ML estimates for known or invented materials (not simulated directly):

We ran ML-r2SCAN on amorphous germanium-tellurium-selenium (32 at.% Ge, 28 at.% Te and 40 at.% Se) (remark: a learned potential made the glass) and found that its static dielectric constant is 14.1.

When amorphous gallium-germanium-tellurium (8 at.% Ga, 23 at.% Ge and 69 at.% Te) is calculated with ML-r2SCAN (remark: a learned potential made the glass), the static dielectric constant is 25.4.

When amorphous Ge30Ga14Se56 is calculated with ML-r2SCAN (remark: a learned potential made the glass), the static dielectric constant is 16.0.

We ran ML-r2SCAN on amorphous Ag61Zn19N14Ga6 oxide (remark: a learned potential made the glass) and found that its static dielectric constant is 15.2.

When amorphous Hf29.1Al9.2O41.4N20.4 is calculated with ML-r2SCAN (remark: a learned potential made the glass), the static dielectric constant is 20.1.

When amorphous Sn32In32Zr29Hf7 oxide is calculated with ML-r2SCAN (remark: a learned potential made the glass), the static dielectric constant is 17.6.

When amorphous Ge51Zr27Zn16Bi6 oxide is calculated with ML-r2SCAN (remark: a learned potential made the glass), the static dielectric constant is 12.7.

We ran ML-r2SCAN on amorphous Bi-Pb-Ti-O (cation ratio Bi:Pb:Ti = 45:43:12) (remark: a learned potential made the glass) and found that its static dielectric constant is 22.1.

We ran ML-r2SCAN on amorphous Ge3S2 (remark: a learned potential made the glass) and found that its static dielectric constant is 20.1.

When amorphous Sn-Mg-Ga-O (cation ratio Sn:Mg:Ga = 54:38:8) is calculated with ML-r2SCAN (remark: a learned potential made the glass), the static dielectric constant is 13.2.

When amorphous Hf36Al6.4O9.8N47.8 is calculated with ML-r2SCAN (remark: a learned potential made the glass), the static dielectric constant is 24.3.

When amorphous Zr-Pb-O (cation ratio Zr:Pb = 74:26) is calculated with ML-r2SCAN (remark: a learned potential made the glass), the static dielectric constant is 23.8.

When amorphous S84Li16 oxide is calculated with ML-r2SCAN (remark: a learned potential made the glass), the static dielectric constant is 5.87.

We ran ML-r2SCAN on amorphous Hf26.2Si12.3O30.8N30.8 (remark: a learned potential made the glass) and found that its static dielectric constant is 18.1.

When amorphous ZTO (Sn:Zn = 68:32) is calculated with ML-r2SCAN (remark: a learned potential made the glass), the static dielectric constant is 14.7.

We ran ML-r2SCAN on amorphous Al-Hf-Zr-Si-O (cation ratio Al:Hf:Zr:Si = 56:29:11:4) (remark: a learned potential made the glass) and found that its static dielectric constant is 13.0.

When amorphous Ti-doped La2O3 (16 cation % Ti) is calculated with ML-r2SCAN (remark: a learned potential made the glass), the static dielectric constant is 25.8.

When amorphous Al24.5B16.2Si3.1O34.3N21.9 is calculated with ML-r2SCAN (remark: a learned potential made the glass), the static dielectric constant is 7.5.

When amorphous Bi-K-Zn-O (cation ratio Bi:K:Zn = 47:39:14) is calculated with ML-r2SCAN (remark: a learned potential made the glass), the static dielectric constant is 14.5.

We ran ML-r2SCAN on amorphous Pd50B27Si18W5 oxide (remark: a learned potential made the glass) and found that its static dielectric constant is 9.6.

We ran ML-r2SCAN on amorphous Lu-doped HfO2 (7 cation % Lu) (remark: a learned potential made the glass) and found that its static dielectric constant is 18.9.

We ran ML-r2SCAN on amorphous Zr/Ca/B-doped Ga2O3 (7 cation % Zr, 6 cation % Ca and 5 cation % B) (remark: a learned potential made the glass) and found that its static dielectric constant is 11.7.

When amorphous Si-Al-P-B-O (cation ratio Si:Al:P:B = 61:30:5:4) is calculated with ML-r2SCAN (remark: a learned potential made the glass), the static dielectric constant is 4.54.

We ran ML-r2SCAN on amorphous Al73Ba27 oxynitride with 50% N (remark: a learned potential made the glass) and found that its static dielectric constant is 11.9.